Estimates for ideal, clean interfaces

## P63/mmc K3As(0001) deposited on F-43m GaN(111)A
ML-predicted r²SCAN+rVV10 results
ideal work of separation (W_sep): 0.92 J/m^2

## Pm-3n V3Sn(100) deposited on C2/c Cu6Sn5(100)
ML-predicted r²SCAN+rVV10 results
ideal work of separation (W_sep): 2.93 J/m^2

## Pca21 ZrO2(110) deposited on C2/c LiTa3O8(110)
ML-predicted r²SCAN+rVV10 results
ideal work of separation (W_sep): 2.34 J/m^2

## Pm-3m LuMg(100) deposited on R-3c InF3(10-14)
ML-predicted r²SCAN+rVV10 results
remark: this method failed a lab check: work of separation
ideal work of separation (W_sep): 4.98 J/m^2

## Fm-3m PbF2(111) deposited on F-43m CdSe(111)A
ML-predicted r²SCAN+rVV10 results
ideal work of separation (W_sep): 0.66 J/m^2

## I4/mcm Cr5B3(101) deposited on F-43m CuCl(110)
ML-predicted r²SCAN+rVV10 results
remark: this method failed a lab check: work of separation
ideal work of separation (W_sep): 2.14 J/m^2

## P-3m1 PdTe2(0001) deposited on Cmcm YSi(001)
ML-predicted r²SCAN+rVV10 results
ideal work of separation (W_sep): 1.38 J/m^2

## Im-3m Li(111) on Fd-3m MgCu2(111)
ML-predicted r²SCAN+rVV10 results
ideal work of separation (W_sep): 2.38 J/m^2